Machine-learning estimates.

## Rb3Sc2PuS6 (C2/m)
ML-r2SCAN+rVV10 results
transverse sound speed: 2.62 km/s

## AlW$_{2}$Ta$_{3}$ (P4/mmm, #123)
ML-r²SCAN results
transverse sound speed: 2.40 km/s

## LaCoSi2 (F222)
ML-r²SCAN results
transverse sound speed: 3.37 km/s

## Pd$_{3}$RhGa$_{4}$ (P4/mmm, #123)
ML-r²SCAN results
transverse sound speed: 1.86 km/s

## Fe$_{15}$Ga$_{11}$Ti$_{2}$C$_{4}$ (R$\bar{3}$m, #166)
ML-r²SCAN results
transverse sound speed: 3.31 km/s

## Al$_{4}$SrBa$_{4}$ (I4/mmm, #139)
ML-r²SCAN results
transverse sound speed: 1.85 km/s

## Ti$_{63}$Li (Fmm2, #42)
ML-r²SCAN results
transverse sound speed: 3.43 km/s

## Ho2Si4SnN6 (P21/c)
ML-r²SCAN results
transverse sound speed: 3.59 km/s

## GdHf$_{2}$SnGe$_{4}$Os (I4mm, #107)
ML-r²SCAN results
transverse sound speed: 2.51 km/s

## La$_{6}$P$_{2}$Y$_{3}$S (C2/m, #12)
ML-r2SCAN+rVV10 results
transverse sound speed: 2.15 km/s

## BaMnNb4 (Pmma)
ML-r²SCAN results
transverse sound speed: 1.90 km/s

## Zr$_{7}$Ba$_{6}$CsO$_{21}$ (R$\bar{3}$, #148)
ML-r²SCAN results
transverse sound speed: 3.61 km/s

## CaFeSi$_{2}$Pd$_{15}$Au$_{2}$ (P4/mmm, #123)
ML-r²SCAN results
transverse sound speed: 2.05 km/s

## AlCo$_{2}$La$_{2}$C (Immm, #71)
ML-r²SCAN results
transverse sound speed: 2.15 km/s

## ScGeTe$_{4}$ (Cmc2$_{1}$, #36)
ML-r²SCAN results
transverse sound speed: 1.62 km/s

## ZnSe$_{2}$ (Pnnm, #58)
ML-r²SCAN results
transverse sound speed: 2.20 km/s

## Bi$_{2}$SnV$_{6}$SrO$_{15}$ (Pmmn, #59)
ML-r2SCAN+U results
transverse sound speed: 3.26 km/s

## Pt$_{3}$Pd$_{3}$V (P6$_{3}$/m, #176)
ML-r²SCAN results
transverse sound speed: 2.12 km/s

## Zr$_{6}$Te$_{4}$As$_{8}$Pt$_{3}$ (Cm, #8)
ML-r2SCAN+rVV10 results
transverse sound speed: 2.19 km/s

## Ba3SrCa3Mg4Ga8Bi (I-4m2)
ML-r²SCAN results
transverse sound speed: 2.36 km/s

## HoAgO$_{2}$ (R$\bar{3}$m, #166)
ML-r²SCAN results
transverse sound speed: 1.98 km/s

## Ir2Pt9In (P4/mmm)
ML-r²SCAN results
transverse sound speed: 1.89 km/s

## ZnSc2Ge4 (C2/m)
ML-r²SCAN results
transverse sound speed: 2.81 km/s

## Au$_{8}$Ni$_{4}$Cu$_{3}$Ga$_{3}$ (C2/m, #12)
ML-r²SCAN results
transverse sound speed: 1.59 km/s

## RuLuGe$_{2}$ (P$\bar{1}$, #2)
ML-r²SCAN results
transverse sound speed: 2.24 km/s

## Ir4PdAl5 (P4/mmm)
ML-r²SCAN results
transverse sound speed: 3.06 km/s

## Ta2As3 (C2/m)
ML-r2SCAN+rVV10 results
transverse sound speed: 2.76 km/s

## Ni$_{2}$FeF$_{3}$ (Cmce, #64)
ML-r²SCAN results
transverse sound speed: 2.20 km/s

## GaFe12Pd8 (Fmm2)
ML-r²SCAN results
transverse sound speed: 2.33 km/s

## AuPtPdCuMg$_{4}$ (P3m1, #156)
ML-r²SCAN results
transverse sound speed: 1.99 km/s

## Ba2ScAl2Ge2 (Immm)
ML-r²SCAN results
transverse sound speed: 2.42 km/s

## BaCaMgN2 (Cmc21)
ML-r2SCAN+rVV10 results
transverse sound speed: 3.05 km/s